Machine-learning estimates, not calculations

When an IrO2(110) [P42/mnm]/Cd(0001) [P63/mmc] stack is calculated with ML-r2SCAN+rVV10, the work of separation is 1.7 J/m². When a Cu2CdSnS4(001) [I-42m]/LiOH(001) [P4/nmm] stack is calculated with ML-r2SCAN+rVV10, the work of separation is 0.24 J/m². We ran ML-r2SCAN+rVV10 on a NiSi(001) [Pnma]/BeS(100) [F-43m] stack (remark: this method failed a lab check: work of separation) and found that its work of separation is 1.54 J/m². We ran ML-r2SCAN+rVV10 on P63/mmc Ru(10-10) on Fm-3m LiCl(100) (remark: this method failed a lab check: work of separation) and found that its work of separation is 0.68 J/m². When Fd-3m Fe3O4(100) on Fd-3m ScNi2(111) is calculated with ML-r2SCAN+rVV10, the work of separation is 2.85 J/m². When R-3m RbNdS2(10-14) on Fm-3m SrF2(110) is calculated with ML-r2SCAN+rVV10, the work of separation is 0.74 J/m². We ran ML-r2SCAN+rVV10 on Pbcn Mo2C(101) on Fm-3m HgF2(111) (remark: this method failed a lab check: work of separation) and found that its work of separation is 3.82 J/m². We ran ML-r2SCAN+rVV10 on a ZnSe(110) [F-43m]/PdF4(110) [Fdd2] stack and found that its work of separation is 1.6 J/m². When a LaAlO3(10-14) [R-3c]/BiVO4(010) [Pbcn] stack is calculated with ML-r2SCAN+rVV10, the work of separation is 1.04 J/m². We ran ML-r2SCAN+rVV10 on a LaZn5(11-21) [P6/mmm]/Mo2C(111) [Pbcn] stack and found that its work of separation is 3.34 J/m². When a Ti3B4(001) [Immm]/GaSb(110) [F-43m] stack is calculated with ML-r2SCAN+rVV10 (remark: this method failed a lab check: work of separation), the work of separation is 2.15 J/m². We ran ML-r2SCAN+rVV10 on a 6H SiC(0001)B/CaH2(001) [Pnma] stack and found that its work of separation is 1.99 J/m². We ran ML-r2SCAN+rVV10 on a K2PtCl4(001) [P4/mmm]/PbF4(001) [I4/mmm] stack and found that its work of separation is 0.45 J/m². We ran ML-r2SCAN+rVV10 on an YSi2(001) [I41/amd]/Nb5Te4(110) [I4/m] stack and found that its work of separation is 0.99 J/m². We ran ML-r2SCAN+rVV10 on Fd-3m HfMo2(110) on I4/mcm W2B(101) and found that its work of separation is 6.42 J/m². When a Ti3SiC2(0001) [P63/mmc]/NbSe2(0001) [P63/mmc] stack is calculated with ML-r2SCAN+rVV10, the work of separation is 3.34 J/m². We ran ML-r2SCAN+rVV10 on P63/mmc Pt2B(0001) on I222 Ag2BaSnSe4(001) (remark: this method failed a lab check: work of separation) and found that its work of separation is 1.2 J/m². We ran ML-r2SCAN+rVV10 on a W(110) [Im-3m]/NiMnSb(111) [F-43m] stack and found that its work of separation is 3.97 J/m². We ran ML-r2SCAN+rVV10 on CaO(001) covered by RuAl(110) (remark: this method failed a lab check: a work of adhesion's change between two substrates) and found that its work of separation is 1.06 J/m². When P63/mmc Os(10-11) on C2/m Sr2Ru3O10(100) is calculated with ML-r2SCAN+rVV10, the work of separation is 2.32 J/m². When a TaN(10-10) [P-6m2]/MgRh2O4(110) [Fd-3m] stack is calculated with ML-r2SCAN+rVV10 (remark: this method failed a lab check: work of separation), the work of separation is 2.28 J/m². When a CuPN2(101) [I-42d]/CsH(100) [Fm-3m] stack is calculated with ML-r2SCAN+rVV10, the work of separation is 1.56 J/m². We ran ML-r2SCAN+rVV10 on a NaRhO2(0001) [R-3m]/SiO2(10-10) [P3221] stack and found that its work of separation is 1.59 J/m². We ran ML-r2SCAN+rVV10 on a Mo3Si(111) [Pm-3n]/CaMg2Sb2(0001) [P-3m1] stack (remark: this method failed a lab check: work of separation) and found that its work of separation is 2.05 J/m².